| compound | space group | functional | plasmonic quality −ε1/ε2 at 633 nm |
|---|---|---|---|
| BiIrRu7Rh | C2/m | ML-r2SCAN | 0.3 |